Neural-network predictions for real and hypothetical materials

ML-r2SCAN+rVV10 run on CaO (100)/Cu2O (111) stack finished: interface dipole = -2.2 eV
ML-r2SCAN+rVV10 run on ZnSe (110)/NdSe2 (100) stack finished: interface dipole = 0.1 eV
ML-r2SCAN+rVV10 run on Hf5Ge3 (10-10)/BaSnO3 (110) stack finished: interface dipole = -0.5 eV
ML-r2SCAN+rVV10 run on AlInP2 (100) [zincblende (110)]/GaSb (110) stack finished: interface dipole = 0.3 eV
ML-r2SCAN+rVV10 run on cubic C (110)/Ca3TaN3 (001) [Cmcm] stack finished: interface dipole = 2.6 eV
ML-r2SCAN+rVV10 run on Pmc21 AlInN2(010) [wurtzite (10-10)] on Imma Zn2SnO4(101) [spinel (111)] finished: interface dipole = 0.5 eV
ML-r2SCAN+rVV10 run on NbSe2 (0001)/NaF (100) stack finished: interface dipole = 0.2 eV
ML-r2SCAN+rVV10 run on AlGaAs2 (100) [zincblende (110)]/MgAl2O4 (110) stack finished: interface dipole = 1.3 eV
ML-r2SCAN+rVV10 run on CsHgF3 (100)/CdTe (100) stack finished: interface dipole = 0.0 eV
ML-r2SCAN+rVV10 run on I4/mmm In(110) on Fd-3m CoAl2O4(110) finished: interface dipole = -0.6 eV
ML-r2SCAN+rVV10 run on ScNi2 (100)/rhombohedral GeTe (11-20) stack finished: interface dipole = -0.7 eV
ML-r2SCAN+rVV10 run on Sc2S3 (001)/BaS3 (001) stack finished: interface dipole = 0.1 eV
ML-r2SCAN+rVV10 run on P-4m2 InGaSb2(112) [zincblende (110)] on F-43m ZnSe(110) finished: interface dipole = -0.3 eV
ML-r2SCAN+rVV10 run on P3121 GaPO4(0001) on R-3m Bi2Te2S(0001) finished: interface dipole = 1.7 eV
ML-r2SCAN+rVV10 run on Pd2Si (10-10)/LaRhO3 (100) stack finished: interface dipole = 0.5 eV
ML-r2SCAN+rVV10 run on WO3 (001)/PtAs2 (110) stack finished: interface dipole = 1.2 eV
ML-r2SCAN+rVV10 run on bcc W (110)/InSe (0001) [P63/mmc] stack finished: interface dipole = -0.2 eV
ML-r2SCAN+rVV10 run on Cu2CdSiTe4 (001)/InGaSb2 (112) [zincblende (110)] stack finished: interface dipole = 0.1 eV
ML-r2SCAN+rVV10 run on CsH (100)/rhombohedral Al2O3 (01-12) stack finished: interface dipole = -2.8 eV
ML-r2SCAN+rVV10 run on Cmcm Pd3S(001) on Cmc21 SrBi2Ta2O9(100) finished: interface dipole = -1.1 eV
ML-r2SCAN+rVV10 run on Pnma Ni2Si(101) on P4mm BaTiO3(110) finished: interface dipole = 1.3 eV
ML-r2SCAN+rVV10 run on CdCN2 (11-20)/MoSe2 (0001) stack finished: interface dipole = 0.2 eV
ML-r2SCAN+rVV10 run on SrTe (100)/ScOF (0001) [R-3m] stack finished: interface dipole = 0.3 eV
ML-r2SCAN+rVV10 run on ZrSiS (001)/ZnSb2O6 (100) stack finished: interface dipole = -1.2 eV